Machine-learning estimates, not calculations

Formula	Functional	Remark	Work of separation [J/m²]
Y(0001)/B-ended MgB2(0001) (aluminium diboride structure)	ML-predicted r2SCAN+rVV10	this method has passed no lab check, and failed one on pairs that react	5.03